Predictions of a model fitted to DFT for possibly hypothetical materials (not calculations).

Pd2GeIn [P4/mmm] by ML-DFT (r2SCAN) → phonon-limited resistivity at 300 K 17.6 μΩ cm
MgZr3Pd4 [I4/mmm] by ML-DFT (r2SCAN) → phonon-limited resistivity at 300 K 53 μΩ cm
MgCuGe2 [P4/nmm] by ML-PBEsol + spin-orbit coupling → phonon-limited resistivity at 300 K 17.3 μΩ cm
Cu2In3Sr [P-4m2] by ML-DFT (r2SCAN) → phonon-limited resistivity at 300 K 11.5 μΩ cm